| Formula | Space group | System | Theory | Valence band maximum below the vacuum level [eV] |
|---|---|---|---|---|
| BaPdSc2O6 | P63/mcm | (10-10) surface | ML-r2SCAN meta-GGA | 4.72 |
| cubic rubidium bismuth oxide (Rb3BiO3) | #217 | (100) face | ML-r2SCAN meta-GGA | 3.31 |
| trigonal yttrium scandium aluminum oxide (YScAl2O6) | #164 | (0001) face | ML-r2SCAN meta-GGA | 6.18 |
| RbScO2 | R-3m | (10-14) surface | ML-r2SCAN meta-GGA | 3.61 |
| monoclinic scandium vanadium oxide (ScV3O9) | #15 | (10-1) face | ML-r2SCAN meta-GGA | 8.49 |
| orthorhombic Ba2Ge3O8 | #31 | (101) face | ML-r2SCAN meta-GGA | 5.20 |
| Na2MgBeAl2As4 | P2/m | (131) surface | ML-r2SCAN meta-GGA | 4.44 |
| triclinic yttrium nickel zirconium oxide (Y17NiZr6O36) | #1 | (112) face | ML-r2SCAN+rVV10 | 3.13 |
| palmierite-type strontium orthovanadate | - | (10-17) face | ML-r2SCAN+rVV10 | 6.31 |
| rhombohedral nickel manganese oxide (NiMnO3) | #148 | (0001) face | ML-r2SCAN+U | 5.71 |
| cubic Rb3SbO4 | #217 | (100) face | ML-r2SCAN meta-GGA | 4.03 |
| Ca3NiSnO6 | R-3c | (11-20) surface | ML-r2SCAN meta-GGA | 3.87 |
| monoclinic potassium cobalt selenide (KCo5Se8) | #12 | (11-1) face | ML-r2SCAN+rVV10 | 4.40 |
| trigonal magnesium yttrium sulfide (MgY2S4) | #164 | (0001) face | ML-r2SCAN+rVV10 | 7.23 |
| tetragonal sodium nickel fluoride (Na2NiF4) | #139 | (001) face | ML-r2SCAN meta-GGA | 5.34 |
| Ca3Sc2Ge4O14 | C2 | (20-1) surface | ML-r2SCAN meta-GGA | 6.43 |
| monoclinic potassium wolframate (K2WO4) | #12 | (001) face | ML-r2SCAN+rVV10 | 6.95 |
| CsTa(PO4)2 | C2/m | (110) surface | ML-r2SCAN meta-GGA | 7.06 |
| orthorhombic potassium tetrafluorogallate (KGaF4) | #62 | (001) face | ML-r2SCAN meta-GGA | 8.42 |
| triclinic lanthanum aluminum bismuth fluoride (La3Al5Bi2F30) | #2 | (110) face | ML-r2SCAN meta-GGA | 9.06 |
| Cs2UI6 | Fm-3m | (111) surface | ML-r2SCAN meta-GGA | 5.45 |
| monoclinic strontium magnesium tungstate (Sr2MgWO6) | #14 | (10-1) face | ML-r2SCAN meta-GGA | 5.99 |
| monoclinic CsAg2HgTiS4 | #13 | (010) face | ML-r2SCAN+rVV10 | 4.58 |
| cubic EuAcB2O6 | #225 | (110) face | ML-r2SCAN meta-GGA | 5.72 |